Estimates, from a fitted model

For each compound: ML-estimated coefficient of thermal conductivity [W/(m K)]; ML-estimated bulk modulus B [GPa]; ML-estimated enthalpy of formation [eV/atom]
CsAsS2 is 0.98 12.9 -0.77
TaIO2 is 3.30 69 -2.34
ZrBiNi is 12.2 110 -0.48
LaSbSe2.13Te0.87 is 0.71 43.6 -1.16
Cu0.7Zn0.3O is 5.00 94 -1.04
Zn2Cu(PO4)2 is 3.03 77 -2.13
Zr3Fe3Sb4 is 4.26 109 -0.55
AuSe2 is 2.50 36.8 -0.05
RhPt3 is 60 265 0.01
SmCuAs is 4.10 87 -0.98
Ca3Nd3B11O24 is 3.14 131 -3.14
CeAgSe2 is 0.97 59 -1.46
Pb0.83Sn0.17S is 0.73 46.7 -0.49
PtSr2O4 (Pbam) is 2.80 123 -2.21
KGdS2O8 is 2.64 54 -2.36
Ag2BaPbSe4 is 0.436 36.7 -0.74